Estimates for ideal, clean interfaces

When Pnma YScO$_3$ (001)/Fd$\bar{3}$m ZnAl$_2$O$_4$ (110) is calculated with ML-estimated r2SCAN+rVV10, the work of separation is 2.82 J/m².

When Fm-3m Cu(111) on Pa-3 MgSe2(100) is calculated with ML-estimated r2SCAN+rVV10 (remark: this method failed a lab check: work of separation), the work of separation is 1.07 J/m².

When P4/mmm MnAl(001) on P-3m1 Zr5Te6(10-11) is calculated with ML-estimated r2SCAN+rVV10, the work of separation is 1.65 J/m².

When Ce(111) on LaGaO3(120) (orthorhombic perovskite structure) is calculated with ML-estimated r2SCAN+rVV10 (remark: this method failed a lab check: a work of adhesion's change between two substrates), the work of separation is 2.47 J/m².

We ran ML-estimated r2SCAN+rVV10 on Cmcm ZrSi$_2$ (001)/Pnma Pt$_3$Ge$_2$ (101) and found that its work of separation is 2.7 J/m².

We ran ML-estimated r2SCAN+rVV10 on Pm-3m MgAu(110) on Ibam Ba2ZnAs2(010) (remark: this method failed a lab check: work of separation) and found that its work of separation is 0.85 J/m².

When Pnma LaFeO$_3$ (110)/P$\bar{3}$1m SrSb$_2$O$_6$ (11$\bar{2}$0) is calculated with ML-estimated r2SCAN+rVV10, the work of separation is 2.16 J/m².

We ran ML-estimated r2SCAN+rVV10 on a Ca (111)/MoN (0001) stack (remark: this method has passed no lab check, and failed one on pairs that react) and found that its work of separation is 3.47 J/m².

When a Na (110)/Li$_3$PO$_4$ (010) stack is calculated with ML-estimated r2SCAN+rVV10 (remark: this method failed a lab check: a work of adhesion's change between two substrates), the work of separation is 0.37 J/m².

When Fm$\bar{3}$m KI (110)/R$\bar{3}$m Ba$_3$V$_2$O$_8$ (0001) is calculated with ML-estimated r2SCAN+rVV10, the work of separation is 0.39 J/m².

We ran ML-estimated r2SCAN+rVV10 on Pnnm RuAs2(010) on R-3c NdAlO3(10-11) and found that its work of separation is 0.83 J/m².

When Cmcm TaB (001)/I4/m Nb$_4$N$_5$ (100) is calculated with ML-estimated r2SCAN+rVV10, the work of separation is 3.24 J/m².

We ran ML-estimated r2SCAN+rVV10 on Fm$\bar{3}$m CeO$_2$ (110)/R$\bar{3}$m CaCN$_2$ (11$\bar{2}$0) and found that its work of separation is 1 J/m².

When I4$_1$/amd Mo$_2$N (101)/I$\bar{4}$3m Pd$_{16}$S$_7$ (110) is calculated with ML-estimated r2SCAN+rVV10, the work of separation is 4.58 J/m².

We ran ML-estimated r2SCAN+rVV10 on Pm$\bar{3}$m TbHg (110)/P2/c InTaO$_4$ (110) (remark: this method failed a lab check: work of separation) and found that its work of separation is 2.72 J/m².

We ran ML-estimated r2SCAN+rVV10 on Pm$\bar{3}$m ThTe (110)/Cmc2$_1$ Bi$_2$SiO$_5$ (100) (remark: this method failed a lab check: work of separation) and found that its work of separation is 3.37 J/m².